# Learned estimates of DFT results for known or invented materials (not calculations)

[ML-HSE] Mo4Sb6Te17 (space group I4/m): estimated VBM–CBM gap = 0.78 eV
[ML-HSE] Cd2SeS (space group No. 59): estimated VBM–CBM gap = 1.13 eV
[ML-HSE] Rb2RuI2Cl4 (space group I4/mmm): estimated VBM–CBM gap = 1.36 eV
[ML-HSE] Y6RhS5 (space group C2/m): estimated VBM–CBM gap = 0.00 eV
[ML-HSE] Sb4Se3S3 (space group No. 7): estimated VBM–CBM gap = 1.56 eV
[ML-G0W0 with spin-orbit coupling] Pb3W4Se8Br6 (space group No. 2): estimated VBM–CBM gap = 1.85 eV
[ML-DD-RSH-CAM with spin-orbit coupling] magnesium pyrophosphate (Mg2P2O7) (space group No. 12): estimated VBM–CBM gap = 10.16 eV
[ML-HSE] BaCaCr2Ga2O8 (space group P-1): estimated VBM–CBM gap = 4.09 eV
[ML-HSE] CsNb2N3 (space group No. 164): estimated VBM–CBM gap = 0.00 eV
[ML-HSE] CsNaHfS3 (space group No. 63): estimated VBM–CBM gap = 2.93 eV
[ML-HSE] SrV6Sn3Pb2O24 (space group No. 2): estimated VBM–CBM gap = 4.22 eV
[ML-HSE] Cs2Ca2TaZnGeTe8 (space group No. 15): estimated VBM–CBM gap = 0.93 eV
[ML-HSE] La30In6Rh4N5F5 (space group No. 225): estimated VBM–CBM gap = 0.00 eV
[ML-HSE06+D3] KV2S7 (space group No. 2): estimated VBM–CBM gap = 1.69 eV
[ML-HSE] Na16Pt7SnH16F64 (space group No. 12): estimated VBM–CBM gap = 4.54 eV
[ML-HSE] KNaSb2Se4 (space group No. 13): estimated VBM–CBM gap = 1.45 eV
[ML-HSE] MgIn4BrF5 (space group No. 57): estimated VBM–CBM gap = 1.76 eV
[ML-HSE] Pb2OsO6 (space group No. 136): estimated VBM–CBM gap = 0.31 eV
[ML-HSE] BaNbV2O8 (space group P-3m1): estimated VBM–CBM gap = 0.00 eV
[ML-HSE06+D3] In2AgBTe2As2 (space group No. 2): estimated VBM–CBM gap = 0.82 eV
[ML-HSE] RbLa2LiTe4 (space group Cmcm): estimated VBM–CBM gap = 1.81 eV
[ML-HSE] Cs3V5O14 (space group P31m): estimated VBM–CBM gap = 3.53 eV
[ML-HSE] Li6Au2Zn (space group R-3m): estimated VBM–CBM gap = 0.00 eV
[ML-HSE] Na3Ca2TaSe6 (space group No. 12): estimated VBM–CBM gap = 1.78 eV
[ML-HSE] KPuF5 (space group No. 15): estimated VBM–CBM gap = 3.81 eV
[ML-HSE06+D3] AgIn3P2Te2 (space group P-4m2): estimated VBM–CBM gap = 0.75 eV
[ML-HSE] KGaSe2O8 (space group No. 15): estimated VBM–CBM gap = 5.15 eV
[ML-DD-r2SCANH with spin-orbit coupling] Y2ZrGeTe6 (space group No. 166): estimated VBM–CBM gap = 0.82 eV
[ML-HSE] Cs2MoF6 (space group No. 139): estimated VBM–CBM gap = 2.30 eV
[ML-HSE] GeCoP2Se6 (space group No. 4): estimated VBM–CBM gap = 1.94 eV
[ML-HSE] BaCdAsI (space group No. 164): estimated VBM–CBM gap = 1.24 eV
[an ML model of an optimally tuned hybrid with spin-orbit coupling] In5Sb3S3 (space group Pmm2): estimated VBM–CBM gap = 0.69 eV